Surrogate-model predictions

ML-r2SCAN+rVV10 gives a film of Pm3̄m Ti₃AlC(100) on Fm3̄m YP(100) a work per unit area to separate the interface into two free surfaces of 3.13 J m-2. ML-r2SCAN+rVV10 gives I4/mmm TiAl3(101) on Fm-3m Ag(100) a work per unit area to separate the interface into two free surfaces of 2.4 J m-2. ML-r2SCAN+rVV10 predicts that a film of Fm3̄m LuS(100) on I4₁/a CaZnF₄(101) (remark: this method failed a lab check: work of separation) has a work per unit area to separate the interface into two free surfaces of 1.52 J m-2. ML-r2SCAN+rVV10 gives a film of Cmcm BaZnOS(001) on P4/nmm PbClF(001) a work per unit area to separate the interface into two free surfaces of 0.49 J m-2. ML-r2SCAN+rVV10 gives a film of P4₂/nmc ZrO₂(100) on C2/m SrBi₂O₄(100) a work per unit area to separate the interface into two free surfaces of 0.88 J m-2. ML-r2SCAN+rVV10 predicts that a film of I4̄2d MgGeAs₂(110) on P6₃/m Si₃N₄(112̄0) has a work per unit area to separate the interface into two free surfaces of 1.82 J m-2. ML-r2SCAN+rVV10 gives a film of Pnma ZrPtGe(001) on Pmn2₁ AgCd₂GaS₄(010) (remark: this method failed a lab check: work of separation) a work per unit area to separate the interface into two free surfaces of 1.63 J m-2. ML-r2SCAN+rVV10 gives a film of Pmmn Cu₃Al(001) on P6₃/mmc NiSb(101̄0) a work per unit area to separate the interface into two free surfaces of 1.6 J m-2. ML-r2SCAN+rVV10 gives a film of P6₃/mmc Pt₂B(0001) on Pnma Sr₂Si(100) (remark: this method failed a lab check: work of separation) a work per unit area to separate the interface into two free surfaces of 1.81 J m-2. ML-r2SCAN+rVV10 predicts that a film of P6/mmm YSi₂(101̄1) on Pm3̄m ZrIr₃(111) has a work per unit area to separate the interface into two free surfaces of 3.73 J m-2. ML-r2SCAN+rVV10 predicts that a film of C2/c Ta₆S(101̄) on Im3̄m V(110) has a work per unit area to separate the interface into two free surfaces of 4.36 J m-2. ML-r2SCAN+rVV10 gives Tl(0001) on a Ti-ended Ti₂GaC(0001) substrate (remark: this method has passed no lab check, and failed one on pairs that react) a reversible work per unit area to separate the interface into two free surfaces of 2.4 J m-2.